Properties predicted by machine learning for real and hypothetical materials (not first-principles results):

Within ML-r²SCAN, La3Zn2In4 (space group C2/m) is found to have an elastic stiffness constant C$_{12}$ of 38 GPa. Within ML-r²SCAN, tetragonal LaAl$_{4}$Zn$_{2}$ (space group I4/mmm) is found to have an elastic stiffness constant C$_{12}$ of 53 GPa. trigonal SnAgAu$_{2}$V$_{2}$ (space group P$\bar{3}$m1) was studied in ML-r²SCAN, where its elastic stiffness constant C$_{12}$ equals 97 GPa. rhombohedral Sc$_{2}$TaCo$_{9}$ (space group R$\bar{3}$m) was studied in ML-r²SCAN, where its elastic stiffness constant C$_{12}$ equals 151 GPa. Within ML-r²SCAN, monoclinic Ba$_{3}$Zn$_{4}$Ga$_{2}$ (space group C2/m) is found to have an elastic stiffness constant C$_{12}$ of 24 GPa. Within ML-r²SCAN, CaMgAg2In2 (space group I4/mcm) is found to have an elastic stiffness constant C$_{12}$ of 43 GPa. Within ML-r²SCAN, tetragonal Ga$_{14}$SnBi (space group P4/mmm) is found to have an elastic stiffness constant C$_{12}$ of 51 GPa. Within ML-r²SCAN, tetragonal SrPdAuSi$_{2}$ (space group I$\bar{4}$m2) is found to have an elastic stiffness constant C$_{12}$ of 48 GPa.